Values estimated by a neural network for possibly hypothetical materials

Zn₃H₃C₆O₁₄ (space group C2) / ML-hybrid DFT (HSE06) / high-frequency relative permittivity 2.61
Cs₂TeBr₂F₄ (space group P-1) / ML-DFT (r2SCAN) / ion-clamped dielectric constant (r²SCAN) 2.72
Cs₂YSb₄O₁₂F (space group R-3) / ML-hybrid DFT (HSE06) / high-frequency relative permittivity 2.92
Ba₂AlRuO₆ (barium aluminum ruthenium oxide) (space group Fm-3m) / ML-hybrid DFT (HSE06) / high-frequency relative permittivity 5.46
Zn₂P₂O (space group I-4m2) / ML-r²SCANh / high-frequency relative permittivity 6.98
barium monoxide (space group Pm-3m) / ML-DFT (r2SCAN) / ion-clamped dielectric constant (r²SCAN) 4.55
BeZnBiPO₆ (space group C2/c) / ML-DFT (r2SCAN) / ion-clamped dielectric constant (r²SCAN) 3.86
CdSb₂O₆ (space group Ima2) / ML-r²SCANh / high-frequency relative permittivity 3.91